These calculated values have been blurred a little, so none is exact

compound  system  functional  result
α-Al2O3  Mg_Al-Mg_Al complex  approximate HSE06  ε(-1/-2) − E_V 1.41 eV
monoclinic HfO2  single In atom replacing Hf as a nearest neighbour of Li at an interstitial site  approximate HSE06  binding energy evaluated at mid-gap 0.71 eV